compound & symmetry & method & shear modulus μ [GPa] \\
\hline
Y$_8$Hf$_4$Mo$_2$As$_6$WN$_3$ & P1, no. 1 & ML-r2SCAN & 73 \\
TiZrK$_8$O$_8$ & P$\bar{1}$, no. 2 & ML-r2SCAN & 15.9 \\
Cr$_7$Li$_2$Te$_{12}$ & Fd$\bar{3}$m, no. 227 & ML-r2SCAN & 17.2 \\
Na2GeSe3 & P21/c & ML-r2SCAN+rVV10 & 11.1 \\